Formula; Symmetry; Functional; Remark; Estimated minimum direct band gap [eV]
orthorhombic RbTb2Li3Te5; Pca21; ML-r²SCAN+rVV10; 4f levels left out; 1.69